Predictions of a model fitted to DFT for real and hypothetical materials (not first-principles results)

Calculations on 1L PtS2 contacted by NbC(100) with ML-r²SCAN+rVV10 yield an ideal work of separation (unrelaxed) of 1.12 J/m².
Calculations on the C13H18N2O2S (001) surface (P-1) (from the bulk band edges) with ML-r2SCAN yield an ionization potential (IP) of 5.19 eV.
With ML-r2SCAN, we obtain for Ce3Sm3Y4Ag14 (P4mm) a Drude plasma frequency of 2.88 eV.
With ML-r²SCAN with hybrid band edges, we obtain for amorphous Hf0.6Sm0.4O1.8 deposited on InAlAs2 (remark: a learned potential made the glass; this method failed a lab check; 4f levels left out) an electron injection barrier of 1.84 eV.